Please note that all values here are machine-learned estimates of the indicated method's results, not actual calculations or measurements. Some random noise has been added.

With ML-predicted r2SCAN meta-GGA, the relaxed separation work (lower of the values for leaving the impurity on the film or on the substrate) for a film of Au (111) on Pd-terminated PdCoO2 (0001) with fluorine at 0.86 monolayer coverage at the interface (remark: not checked against measurements) is 1.4 J/m^2.
For Tl (0001) deposited over hydrogen at 1/3 monolayer coverage on Mo2C (110) (remark: not checked against measurements), the ML-predicted r2SCAN meta-GGA film-substrate work of separation (including relaxation, with the impurity remaining on the surface where it is more stable) is 1.3 J/m^2.
The ML-predicted r2SCAN meta-GGA value of the interfacial work of separation (both surfaces relaxed, impurity retained by the one that binds it more strongly) for the Os (0001)/VB (111) stack with 6.7 nitrogen atoms per square nanometre between the layers (remark: not checked against measurements) is about 2.85 J/m^2.
If ML-predicted r2SCAN meta-GGA is used for a film of RuAl (110) on YF3 (111) with boron at a dose of 6.7e14 cm^-2 at the interface (remark: not checked against measurements), the resulting relaxed separation work is 0.5 J/m^2.
Here the work of separation for the Cd (0001)/V-terminated VB2 (0001) junction incorporating oxygen at 0.57 monolayer coverage (remark: not checked against measurements) is given by ML-predicted r2SCAN meta-GGA as 0.8 J/m^2.
ML-predicted r2SCAN meta-GGA puts the relaxed separation work for Bi (0001)/TaN-terminated tungsten carbide-type TaN (10-11) with 8.9 atoms/nm² of boron between film and substrate (remark: not checked against measurements) at 1.04 J/m^2.
If you need the separation energy per unit area (after relaxation, impurity kept on the side that minimizes the energy) for Pt (001) in contact with Pd-terminated PdCoO2 (0001) across an interface containing 12.2 titanium atoms per square nanometre (remark: not checked against measurements), ML-predicted r2SCAN meta-GGA gives 5.8 J/m^2.
The entry for a film of Ag (111) on TeO2 (101) with chlorine at 0.75 monolayer coverage at the interface (remark: this method failed a lab check: a work of adhesion's change between two substrates) records the ML-predicted r²SCAN+rVV10 relaxed adhesion energy (work per area to split the interface, minimized over which surface keeps the impurity) as 0.3 J/m^2.
The ML-predicted r²SCAN+rVV10 result for the relaxed separation work (lower of the values for leaving the impurity on the film or on the substrate) of LaScO3 (100) coated with NiAl (110), with 1.2e15 fluorine atoms per square centimetre at the boundary (remark: this method failed a lab check: a work of adhesion's change between two substrates) is about 1.9 J/m^2.
For a layer of Au (001) on a substrate of Nb2C (01-12) with 3.5 atoms/nm² of boron sandwiched between them (remark: not checked against measurements), the relaxed film-substrate work of separation expected from ML-predicted r2SCAN meta-GGA is about 2.8 J/m^2.
Next is a film of Ag (111) on VSi2 (11-21) with hydrogen at a coverage of 0.57 ML at the interface (remark: this method has passed no lab check, and failed one on pairs that react), where ML-predicted r²SCAN+rVV10 puts the relaxed work of separation at 1.56 J/m^2.
Our ML-predicted r2SCAN meta-GGA estimate of the relaxed film-substrate work of separation for the interface between Cu3Au (111) and tetragonal zirconia-type ZrO2 (101) containing 8.8 chlorine atoms per square nanometre (remark: not checked against measurements) is about 0.17 J/m^2.
The film-substrate work of separation (including relaxation, with the impurity remaining on the surface where it is more stable) that ML-predicted r²SCAN+rVV10 assigns to the Ag (111)/IrO2 (100) interface after the addition of 8.5 atoms/nm² of sulfur (remark: this method has passed no lab check, and failed one on pairs that react) is 0.7 J/m^2.
